InGaP2 [I-42d], Sn on In's site by ML-DFT-HSE06 (remark: further charges may be stable) → ε(0/-1) − Ev 2.00 eV
Pb(111) on Mo-ended MoB2(0001) (rhombohedral MoB2 structure) by ML-r2SCAN+rVV10 (remark: this method failed a lab check) → interface separation energy 2.66 J/m^2
Pt₃Sn(111)/antimonene monolayer junction by ML-r2SCAN+rVV10 → ideal work of separation (unrelaxed) 1.66 J/m^2
Zn(0001) on LaGaO3(120) (orthorhombic perovskite structure) by ML-r2SCAN+rVV10 with HSE06 band edges → n-type SBH 2.02 eV
Mg₃Ga₃Fe₅Cu₄ [C2/m, No. 12] by ML-DFT-r2SCAN → estimated E_gap 0.00 eV
LiTlHgF₆ [P3̄1c, No. 163] by ML-DFT-r2SCAN → hole effective mass mp* 2.36 mₑ
cubic zirconium oxysulfide by ML-DFT-r2SCAN → low-frequency dielectric constant 17.3
CaGa2O6 [C2/m] by ML-DFT-HSE06 → estimated E_gap 4.63 eV
C₇H₃CuN₂O₂S [P2₁/c, No. 14] by ML-r2SCAN+rVV10 → estimated E_gap 0.81 eV
ErPt₂/AlGaAs₂(110) stack by ML-r2SCAN with HSE06 band edges (remark: this method failed a lab check; 4f levels left out) → n-type SBH 0.86 eV
C₂H₁₄F₄O₅SZr [P1̄, No. 2] by ML-r2SCAN+rVV10 → estimated E_gap 5.06 eV
LiLuPtSe4 [P21/m] by ML-r2SCAN and r2SCAN+rVV10 → low-frequency dielectric constant 16.8
Ti3SnC2 [P63/mmc], (10-10) surface by ML-RPBE → RPBE-calculated adsorption energy E_ads for OH -1.08 eV
rock-salt MgO(100)/cubic PbTiO₃(110) junction by ML-r2SCAN+rVV10 with HSE06 band edges → band offset VBM(MgO) − VBM(PbTiO₃) -0.11 eV
MgCdAgSnP₃ [P2₁/c, No. 14], Cd vacancy diffusion, ion charge: 2, path: the easiest by ML-r2SCAN on a learned potential's paths → migration barrier 0.90 eV
K6YZr2Mn4O19 [P-1] by ML-DFT-r2SCAN → estimated E_gap 0.07 eV